1. Sc9In3O2 (space group P-3m1): ML-r2SCAN bulk modulus 87 GPa
2. Na2SnTeO6 (space group P21/c): ML-r2SCAN bulk modulus 146 GPa
3. Ti5Hf2Ta3Os10 (space group R3m): ML-r2SCAN bulk modulus 274 GPa
4. Ba2LaCu2NiGe6 (space group P-42m): ML-PBEsol bulk modulus 72 GPa